| formula | space group | functional | remark | result |
|---|---|---|---|---|
| melt-quenched amorphous 71.8HfO2·23.1Al2O3·5.1Ta2O5 | - | ML-r²SCAN with HSE06's shift | a learned potential made the glass; this method failed a lab check | predicted Tauc band gap 5.2 eV |
| MgCdSn2P4 | I-4 | ML-G0W0 with spin-orbit coupling | - | predicted Eg 1.7 eV |
| Mo2C contact to AlGaN2(0001) | - | ML-r²SCAN with HSE06 band edges | this method failed a lab check | n-type Schottky barrier 2.0 eV |
| Ba3Ga2TeO9 | P-3c1 | ML-r2SCAN | - | total (electronic + ionic) dielectric constant 19 |